Estimates, from a fitted model

Columns: ML-estimated highest phonon frequency [THz]; ML-estimated Young modulus [GPa]
Al5In6Sb2As9 10.8, 79
K5GeP3 11.0, 26
AlSnTe 10.9, 41
CeGe3N5 26.7, 220
La2VNO8 39.0, 90
Au2(SO4)3 36.4, 29
Ge0.31Ti0.69O2 25.6, 280
Sb6SnSe10 6.49, 45